ML-r2SCAN predicts that monoclinic Ga2Rh3Sc2 in C2/m has a plasma frequency of 3.8 eV.
ML-r2SCAN gives tetragonal Be4NaP3 in P4/mmm a formation energy of -0.4 eV/atom.